Estimated by a model fitted to DFT

B2 TbMg(110)/hexagonal YCu5(10-10); estimated r2SCAN+rVV10; ideal work of separation (W_sep): 2.36 J/m²
Fd-3m LaPt2(111) on P-6m2 WN(0001); estimated r2SCAN+rVV10; ideal work of separation (W_sep): 4.81 J/m²
P4/mmm MnPd(110) on P6/mmm VB2(10-12); estimated r2SCAN+rVV10; ideal work of separation (W_sep): 3.66 J/m²
NbC(001)–Ni(111) interface; estimated r2SCAN+rVV10 (remark: this method has passed no lab check, and failed one on pairs that react); separation work: 3.14 J/m²
Pm-3m HfIr3(111) on P4mm BaTiO3(100); estimated r2SCAN+rVV10 (remark: this method failed a lab check: work of separation); ideal work of separation (W_sep): 2.08 J/m²
Pm-3m Ni3Si(111) on I-42d CuGaS2(101); estimated r2SCAN+rVV10 (remark: this method failed a lab check: work of separation); ideal work of separation (W_sep): 1.55 J/m²
Pu2C3-type Y2C3(100)/hcp Os(10-10); estimated r2SCAN+rVV10; ideal work of separation (W_sep): 3.24 J/m²
P4/mmm FePt(100) on I-42d CuInS2(110); estimated r2SCAN+rVV10 (remark: this method failed a lab check: work of separation); ideal work of separation (W_sep): 2.23 J/m²
tetragonal Ba2Nb5O9(001)/cubic CsPbBr3(100); estimated r2SCAN+rVV10 (remark: this method failed a lab check: work of separation); ideal work of separation (W_sep): 0.98 J/m²
F-43m GaP(100) on Fm-3m RbF(100); estimated r2SCAN+rVV10; ideal work of separation (W_sep): 0.56 J/m²
orthorhombic Mo2C(010)/hexagonal NiAs(10-10); estimated r2SCAN+rVV10; ideal work of separation (W_sep): 2.85 J/m²
cubic ScNiSb(110)/chalcopyrite CuInTe2(110); estimated r2SCAN+rVV10; ideal work of separation (W_sep): 1.76 J/m²
fluorite-type PtIn2(110)/cubic TbHg(111); estimated r2SCAN+rVV10; ideal work of separation (W_sep): 2.25 J/m²
cubic ScAuSn(110)/orthorhombic Ca3AsN(100); estimated r2SCAN+rVV10; ideal work of separation (W_sep): 1.63 J/m²
hexagonal WC(10-10)/orthorhombic Ba2ZnSb2(010); estimated r2SCAN+rVV10 (remark: this method failed a lab check: work of separation); ideal work of separation (W_sep): 1.26 J/m²
fcc Pd(111)/cubic RbBr(100); estimated r2SCAN+rVV10 (remark: this method failed a lab check: work of separation); ideal work of separation (W_sep): 0.55 J/m²
bcc Ta(110)/cubic KBr(100); estimated r2SCAN+rVV10 (remark: this method failed a lab check: work of separation); ideal work of separation (W_sep): 0.42 J/m²
I4/mmm WSi2(101) on P-421c Pd4S(110); estimated r2SCAN+rVV10; ideal work of separation (W_sep): 4.03 J/m²
orthorhombic Cu2SnTe3(010)/fcc Cu(110); estimated r2SCAN+rVV10; ideal work of separation (W_sep): 1.71 J/m²
trigonal CaCd2P2(10-11)/orthorhombic K2Se3(110); estimated r2SCAN+rVV10; ideal work of separation (W_sep): 0.56 J/m²
I4/mmm In(110) on Pnma PtSi(011); estimated r2SCAN+rVV10; ideal work of separation (W_sep): 1.63 J/m²
tetragonal Sn(110)/hexagonal Ti3Se4(10-10); estimated r2SCAN+rVV10; ideal work of separation (W_sep): 1.17 J/m²
MAX-phase Ti2GaN(0001)/α-Ti2Se(010); estimated r2SCAN+rVV10; ideal work of separation (W_sep): 3.64 J/m²
Fm-3m Rb2O(111) on Pnma MoO3(100); estimated r2SCAN+rVV10; ideal work of separation (W_sep): 0.9 J/m²